Estimates, from a fitted model

Columns: ML-estimated band gap [eV]; ML-estimated static relative permittivity; ML-estimated formation enthalpy [eV/atom]; ML-estimated nanoindentation hardness [GPa]; ML-estimated shear modulus μ [GPa]
Co8IS8 0.56 12.7 -0.49 4.51 40
TlTe20Sn9TmBi6 0.27 125 -0.36 0.60 18
GeNa2PbS4 2.4 25.4 -0.9 1.46 15
NaCr(SeO3)2 3.0 8.4 -1.5 3.74 27
CdH3BrO5 4.8 6.8 -0.67 1.84 14
Tb4Te3O4 1.4 19.8 -2.9 4.65 34
SrZn1.8Mn0.2P2 1.2 17.0 -0.80 4.59 42
Rb3Nb2AsS11 2.0 9.1 -0.9 1.28 11
NaCe0.8La0.2S3 2.1 13.0 -1.7 2.40 20
Rb4TbTe2Li3O9 3.9 9.4 -2.1 2.62 18
SrCo(CN)4 4.3 5.3 -0.14 2.57 14
Ba8Al0.4Fe1.6IrO14 0.9 18.6 -2.6 5.6 38
Rb0.7K0.3Ag3Se2 0.9 13.1 -0.50 0.59 13
Mn2Sb1.4P0.6O7 3.1 11.4 -2.1 6.7 54
P21/c SnTeS 1.2 16.7 -0.34 0.97 13
Ba2CdGa2P4 1.4 18.3 -0.79 4.62 32
Ba0.9Er0.1I2 4.5 9.1 -2.0 0.57 10
Co2(OH)3N 2.9 7.3 -0.9 3.28 27
Se2As2O9 4.4 8.5 -1.2 4.07 31
Sr12Ge17(B4O29)2 5.2 9.5 -2.6 7.5 50
Al0.02Cd0.95Sb0.05Te0.98 1.4 11.4 -0.47 0.89 14
V0.72P0.28CuS3 1.3 8.6 -0.64 2.91 17
Ca3Ga3N5 2.9 16.4 -0.9 9.3 68
Ca0.44Sr0.56MnO3 1.5 37.4 -2.6 10.0 100